| Formula | Space group | System | Theory | Result |
|---|---|---|---|---|
| Mg2RuVO5 | Ima2 | at a temperature of 300 K | ML-r2SCAN+U | isotopically pure lattice thermal conductivity 14.2 W/m·K |
| ordered AlSb0.5P0.5 | I-42d | at a temperature of 300 K | ML-r2SCAN+rVV10 | isotopically pure lattice thermal conductivity 34 W/m·K |
| K3Ni2O4 | Fdd2 | at a temperature of 300 K | ML-r2SCAN+U | isotopically pure lattice thermal conductivity 1.79 W/m·K |
| GeS | Cmc21 | temperature: 300 | ML-r2SCAN+D4 | Tr(κL)/3 of the isotopically pure material at room temperature (BTE, r2SCAN functional) 7.3 W/m·K |
| Ag2Al2TeS3 | C2 | at 300 K | ML-r2SCAN+rVV10 | isotopically pure lattice thermal conductivity 0.77 W/m·K |
| Cu2TiAlTe4 | I-4 | at a temperature of 300 K | ML-r2SCAN+rVV10 | isotopically pure lattice thermal conductivity 5.2 W/m·K |
| MgTiRhIn | F-43m | temperature: 300 | ML-DFT-r2SCAN | Tr(κL)/3 of the isotopically pure material at room temperature (BTE, r2SCAN functional) 6.2 W/m·K |
| NaBa2IO6 | P21/c | at a temperature of 300 K | ML-DFT-r2SCAN | isotopically pure lattice thermal conductivity 1.48 W/m·K |
| Sn3AsP3 | Pnma | temperature: 300 | ML-DFT-r2SCAN | Tr(κL)/3 of the isotopically pure material at room temperature (BTE, r2SCAN functional) 13.5 W/m·K |
| IrAsS | P213 | at a temperature of 300 K | ML-DFT-r2SCAN | isotopically pure lattice thermal conductivity 38 W/m·K |
| K2Ba9Gd3Sc3S21 | R-3c | at a temperature of 300 K | ML-r2SCAN+rVV10 | isotopically pure lattice thermal conductivity 1.40 W/m·K |
| KBaInP2 | Pbcm | at a temperature of 300 K | ML-DFT-r2SCAN | isotopically pure lattice thermal conductivity 1.53 W/m·K |
| CuAl2AsSe2 | I-4m2 | at a temperature of 300 K | ML-DFT-r2SCAN | isotopically pure lattice thermal conductivity 8.9 W/m·K |
| Ag2CuPS4 | Pmn21 | at a temperature of 300 K | ML-DFT-r2SCAN | isotopically pure lattice thermal conductivity 0.65 W/m·K |
| Ba2ZnO3 | C2/c | temperature: 300 | ML-DFT-r2SCAN | Tr(κL)/3 of the isotopically pure material at room temperature (BTE, r2SCAN functional) 1.80 W/m·K |
| RbSrBi | Pnma | - | ML-DFT-r2SCAN | Tr(κL)/3 of the isotopically pure material at room temperature (BTE, r2SCAN functional) 0.74 W/m·K |
| Hf8TeN4O13 | P-1 | - | ML-DFT-r2SCAN | Tr(κL)/3 of the isotopically pure material at room temperature (BTE, r2SCAN functional) 5.7 W/m·K |
| C7H11NO4S | P-1 | temperature: 300 | ML-DFT-r2SCAN | Tr(κL)/3 of the isotopically pure material at room temperature (BTE, r2SCAN functional) 1.38 W/m·K |
| Li2Te4O9 | P-1 | - | ML-DFT-r2SCAN | Tr(κL)/3 of the isotopically pure material at room temperature (BTE, r2SCAN functional) 1.45 W/m·K |
| CaAl2SiO6 | I41md | at a temperature of 300 K | ML-DFT-r2SCAN | isotopically pure lattice thermal conductivity 7.9 W/m·K |
| Mg25SnSe27 | I4mm | at 300 K | ML-r2SCAN+rVV10 | isotopically pure lattice thermal conductivity 4.3 W/m·K |
| Sr3BrCl5 | C2/m | temperature: 300 | ML-r2SCAN+rVV10 | Tr(κL)/3 of the isotopically pure material at room temperature (BTE, r2SCAN functional) 0.88 W/m·K |
| ThCu2P2 | P-3m1 | temperature: 300 | ML-r2SCAN+rVV10 | Tr(κL)/3 of the isotopically pure material at room temperature (BTE, r2SCAN functional) 7.6 W/m·K |
| Na3OBr antiperovskite | - | at a temperature of 300 K | ML-DFT-r2SCAN | isotopically pure lattice thermal conductivity 2.19 W/m·K |
| Ca2Cu4Sn2WO11 | C2/m | at 300 K | ML-DFT-r2SCAN | isotopically pure lattice thermal conductivity 5.9 W/m·K |
| Ba8ZnNi7F32 | P1 | at a temperature of 300 K | ML-r2SCAN+U | isotopically pure lattice thermal conductivity 1.22 W/m·K |
| Ba2Al4Se13 | P21/c | - | ML-DFT-r2SCAN | Tr(κL)/3 of the isotopically pure material at room temperature (BTE, r2SCAN functional) 0.63 W/m·K |
| Sr3DyRhO6 | R-3c | at a temperature of 300 K | ML-DFT-r2SCAN | isotopically pure lattice thermal conductivity 5.4 W/m·K |
| Ti3Ni2Te3Se3S13 | P-1 | at 300 K | ML-r2SCAN+rVV10 | isotopically pure lattice thermal conductivity 2.22 W/m·K |
| CdSnAsP | Cc | at a temperature of 300 K | ML-DFT-r2SCAN | isotopically pure lattice thermal conductivity 10.7 W/m·K |
| RbCuCoO2 | P21/c | at 300 K | ML-DFT-r2SCAN | isotopically pure lattice thermal conductivity 1.65 W/m·K |
| Tl2AcPu3O12 | R-3m | at a temperature of 300 K | ML-DFT-r2SCAN | isotopically pure lattice thermal conductivity 1.51 W/m·K |